Rough figures, taken from calculations and perturbed at random

{"compound": "α-Al2O3", "system": "C_Al-Ge_Al complex", "method": "approximate HSE06", "remark": "C_Al–Ge_Al(-2) has rearranged away from the named sites; the host may rearrange around C_Al–Ge_Al(-2); C_Al–Ge_Al(-3) has rearranged away from the named sites; the host may rearrange around C_Al–Ge_Al(-3)", "thermodynamic -2/-3 level above the valence band [eV]": 6.11}
{"compound": "Hf0.5Zr0.5O2 in hafnia's polar orthorhombic form, with Hf and Zr in alternate (001) planes", "system": "first-neighbour pair formed by one Sr atom in place of a host Hf atom and the Sc-on-Hf substitution", "method": "approximate HSE06", "0/-1 thermodynamic level (from VBM) [eV]": 1.16}